| crystal | space group | theory | electron polaron mass [m_e] |
|---|---|---|---|
| Ca3MgO4 | R-3c | ML-r2SCAN | 1.6 |
| Mo$_{3}$Se$_{4}$S$_{2}$ | P2 | ML-r2SCAN+rVV10 and r2SCAN | 0.7 |
| Sr2CaTe3 | P-3m1 | ML-r2SCAN+rVV10 and r2SCAN | 0.5 |
| Zn$_{4}$Ga$_{2}$Te$_{4}$S$_{3}$ | P$\bar{1}$ | ML-r2SCAN+rVV10 and r2SCAN | 0.22 |